According to ML-HSE06+SOC, Si0.09375Ge0.90625/In0.125Al0.375Ga0.5As0.75Sb0.25 on AlAs(001) (remark: this method failed a lab check) has a band offset CBM(In₀.₁₂₅Al₀.₃₇₅Ga₀.₅As₀.₇₅Sb₀.₂₅) − CBM(Si₀.₀₉₃₇₅Ge₀.₉₀₆₂₅) of 0.22 eV.

According to ML-HSE06+SOC, the Si/Ga₀.₈₇₅In₀.₁₂₅P heterojunction on Si(001) (remark: this method failed a lab check) has a band offset CBM(In₀.₁₂₅Ga₀.₈₇₅P) − CBM(Si) of 0.47 eV.

At the ML-HSE06+SOC level, the Ga₀.₈₁₂₅In₀.₁₈₇₅As/GaP₀.₀₆₂₅As₀.₉₃₇₅ heterojunction on In₀.₈₁₂₅Al₀.₁₈₇₅As(001) (remark: this method failed a lab check) shows a band offset CBM(GaAs₀.₉₃₇₅P₀.₀₆₂₅) − CBM(In₀.₁₈₇₅Ga₀.₈₁₂₅As) of 0.15 eV.

According to ML-HSE06+SOC, the Ga₀.₉₃₇₅In₀.₀₆₂₅As/In₀.₃₇₅Al₀.₃₇₅Ga₀.₂₅P heterojunction on GaAs(001) (remark: this method failed a lab check) has a band offset CBM(In₀.₃₇₅Al₀.₃₇₅Ga₀.₂₅P) − CBM(In₀.₀₆₂₅Ga₀.₉₃₇₅As) of 0.24 eV.

At the ML-HSE06+SOC level, AlAs0.1875P0.8125/Al0.25Ga0.75As0.375P0.625 on Al0.3125Ga0.6875P(110) (remark: this method failed a lab check) shows a band offset CBM(Al₀.₂₅Ga₀.₇₅As₀.₃₇₅P₀.₆₂₅) − CBM(AlAs₀.₁₈₇₅P₀.₈₁₂₅) of 0.40 eV.

According to ML-HSE06+SOC, the Al₀.₉₃₇₅Ga₀.₀₆₂₅As₀.₇₅Sb₀.₂₅/Al₀.₉₃₇₅In₀.₀₆₂₅As heterojunction on InP(001) (remark: this method failed a lab check) has a band offset CBM(In₀.₀₆₂₅Al₀.₉₃₇₅As) − CBM(Al₀.₉₃₇₅Ga₀.₀₆₂₅As₀.₇₅Sb₀.₂₅) of -0.09 eV.

At the ML-HSE06+SOC level, Zn0.9375Mg0.0625S0.25Se0.625Te0.125/GaAs0.125P0.875 on Si(110) (remark: this method failed a lab check) shows a band offset CBM(GaAs₀.₁₂₅P₀.₈₇₅) − CBM(Zn₀.₉₃₇₅Mg₀.₀₆₂₅S₀.₂₅Se₀.₆₂₅Te₀.₁₂₅) of 0.18 eV.

At the ML-HSE06+SOC level, Al0.3125Ga0.6875As/Si0.71875Ge0.28125 on Si(110) (remark: this method failed a lab check) shows a band offset CBM(Si₀.₇₁₈₇₅Ge₀.₂₈₁₂₅) − CBM(Al₀.₃₁₂₅Ga₀.₆₈₇₅As) of -0.21 eV.